crystal	symmetry	functional	result
KAlS3	No. 9	ML-r²SCAN	electronic contribution to the dielectric constant from r2SCAN 3.72
Pt2Sc2O7	No. 227	ML-r2SCAN+U	ε_inf 6.66
Sr2Sm4CoSb3Se11	Pnma	ML-r²SCAN	ε_inf 11.2
CuAlS2	I-42d	ML-B3LYP	ε_inf 5.43
HfZr3Sb2Te3O8	No. 7	ML-r2SCAN and r2SCAN+rVV10	ε_inf 9.4
Pt2AuS4	No. 10	ML-HSE	ε_inf 12.1
Sr5B4TeO14	No. 2	ML-r²SCAN	ε_inf 3.01
Cs2Cu2TiTe4	C222	ML-r²SCAN	electronic contribution to the dielectric constant from r2SCAN 6.79
MgVO2	No. 99	ML-HSE	ε_inf 4.27
Sr3InAlO6	R-3c	ML-r2SCAN+U and HSE06	ε_inf 3.52
Sr2Bi2O2Se3	C2/m	ML-r²SCAN	electronic contribution to the dielectric constant from r2SCAN 8.6
Sr6YGa(BO3)6	No. 148	ML-r2SCAN+U and HSE06	ε_inf 2.98